Estimates, from a fitted model

props['Sr2Zn0.8Mg0.2Ge2O7']['ML-estimated static relative permittivity'] = '9'
The ML-estimated band gap of Cu2GeS2.17Se0.83, for what it's worth, is 1.6 eV.
ML-estimated bulk modulus of Ho2CS at 300 K: 123 gigapascals
NbH5 features an ML-estimated formation enthalpy of 0.10 eV atom⁻¹.
<!-- BiV3Sr2O11 ML-estimated volume per atom: 13.75 Å³ -->
ML-estimated refractive index of CrTi12Nd6N23 at 300 K: 3.07
What's the ML-estimated elastic stiffness constant C11 of germanium carbide (GeC)? It's 393 GPa.
Quick answer: CuCo2 has a room-temperature ML-estimated formation enthalpy of 0.06 eV/atom.
# ML-estimated atomic volume of KB9H5Br5N: 17.12 Å^3
The ML-estimated high-frequency dielectric constant of Zn3ScN3 has a value of 9.4.
So the ML-estimated band gap of K2PdBr2.93Cl1.07 is 1.21 eV.
The tabulated ML-estimated elastic constant C33 of LiGeBiO4 is 114 GPa.